These calculated values have been blurred a little, so none is exact.

In the case of the CdS₀.₄₃₇₅Se₀.₅₆₂₅/Hg₀.₅₆₂₅Cd₀.₄₃₇₅Se₀.₉₃₇₅Te₀.₀₆₂₅ heterojunction on GaSb(001), the conduction band offset Ec(Hg₀.₅₆₂₅Cd₀.₄₃₇₅Se₀.₉₃₇₅Te₀.₀₆₂₅) − Ec(CdS₀.₄₃₇₅Se₀.₅₆₂₅) from approximate HSE06 + SOC is about -0.7 eV.
Result for Te in place of Ge or Si at the interface of Si0.5Ge0.5 on Si(111) (1.95×10¹⁴ per cm²) (remark: the alloy is an ordered stand-in), approximate HSE level, ΔE_seg (bulk Si → interface): -0.06 eV.
The approximate HSE result for the maximum saddle-point energy of jumps in which the solute moves of Si-vacancy-assisted migration of Si-site Bi in 3C-SiC (q=-1, unpaired electrons: 2) (remark: The final single points moved r2SCAN's barrier by +0.19 eV, so it depends on the k-points, or on which electronic state a run finds; At the lowest form or the saddle a carrier is only weakly bound, and spreads over much of the supercell; In HSE06 the form with 0 unpaired electrons is 0.09 eV lower, and its own barrier is 4.93 eV) is about 2.88 eV.
The entry for O on S's site next to a vacancy of S in 2H-WS2 (P63/mmc) records the approximate r²SCAN lowest energy found at a separation of 4.74 Å relative to the nearest-neighbor pair (charge state 0) as 0.26 eV.
Entry for interstitial O at the Ge/Si(110) interface (sheet concentration of 1.59×10¹⁴ atoms/cm²): approximate HSE ΔE_seg (bulk Si → interface) = 0.03 eV.
We report the approximate r²SCAN+rVV10 with HSE06 band edges conduction band offset Ec(VFeSb) − Ec(NiO) for the F4̄3m VFeSb (100)/Fm3̄m NiO (100) heterojunction as about -2.30 eV.
Within the approximate HSE approximation, the energy difference, interstitial in the Ge interior minus principal interface site for interstitial Li at the Ge/Si(001) interface (sheet concentration of 1.69×10¹⁴ atoms/cm²) takes the value 0.08 eV.
For a La atom occupying a Hf lattice site next to a Ta atom occupying a Hf lattice site in o-HfO₂ (#29) (remark: some electrons of La_Hf–Ta_Hf(-4) may be the host's own; La_Hf–Ta_Hf(-4) may not be converged), we find the approximate PBE0 (−3/−4) charge transition level above the VBM to be 5.8 eV.
In the case of Hf on Al's site next to La on Al's site in alpha-Al2O3 (R-3c), the binding energy of the complex (Hf_Al⁺¹ + La_Al⁰ → (Hf_Al–La_Al)⁺¹, positive if bound) from approximate PBE0 is about 0.19 eV.
System: silver containing dissolved boron at 900 kelvin; functional: approximate r²SCAN; segregation energy at the most favourable site: about -1.0 eV.
Note on Ga on Si's site next to interstitial F in 4H-SiC (P63mc): binding energy of the complex (neutral defects, positive if bound) with approximate HSE is 1.64 eV.
Next is O-vacancy-assisted migration of O-site F in bixbyite In₂O₃ (q=+1) (remark: r2SCAN's barrier changed by -0.48 eV from the smaller supercell to the larger, so it may not be converged in the cell's size; The final single points moved r2SCAN's barrier by +0.17 eV, so it depends on the k-points, or on which electronic state a run finds; At the lowest form or the saddle a carrier is only weakly bound, and spreads over much of the supercell), where approximate r²SCAN puts the maximum saddle-point energy of jumps in which the solute moves at 1.3 eV.
Here the (0/−2) charge transition level above the VBM for F on O's site next to Y on Zr's site in ZrSiO4 (I41/amd) (remark: the host may rearrange around F_O–Y_Zr(-2)) is given by approximate PBE0 as 6.0 eV.
In the case of Cl migration by the vacancy mechanism in ZrSiO4 (I41/amd, zircon-type, on O's site, paired with a vacancy of O, charge +1) (remark: At the highest saddle the closed shell isn't the lowest electronic state), the maximum saddle-point energy of jumps in which the solute moves from approximate HSE is 3.5 eV.
